Surrogate-model predictions

formula; method; remark; separation work [J/m²]
TiH2(101) (I4/mmm) deposited on CdP2(100) (Pna21); ML-estimated r²SCAN+rVV10; this method failed a lab check: work of separation; 0.9
Ba2OTe(001) (P4/nmm) deposited on ScTaO4(010) (P2/c); ML-estimated r²SCAN+rVV10; -; 1
P6/mmm LaCu2(10-11) on Fm-3m NaBr(100); ML-estimated r²SCAN+rVV10; this method failed a lab check: work of separation; 0.5
TiRu(111) (Pm-3m) deposited on IrO2(100) (P42/mnm); ML-estimated r²SCAN+rVV10; -; 4.9